# Estimates from a network trained on simulations for real and hypothetical materials (not calculations)

| crystal | symmetry | case | theory | ionization potential [eV] |
|---|---|---|---|---|
| lutetium chromite (LuCrO3) | #5 | (10-2) facet, from the bulk band edges | ML-HSE06 hybrid DFT | 6.33 |
| Ba5La5Ta3Nb2O25 | P-1 | (102) surface, from the bulk band edges | ML-r2SCAN meta-GGA | 5.41 |